Machine-learning estimates for possibly hypothetical materials:

ML-DFT-r2SCAN run on Bi14O16(TeO4)5 [C2] finished: hole density of states mass = 7.5 m_e
ML-r²SCAN+rVV10 and r²SCAN run on Ca3In3P5 [No. 167] finished: electron polaron binding = 23 meV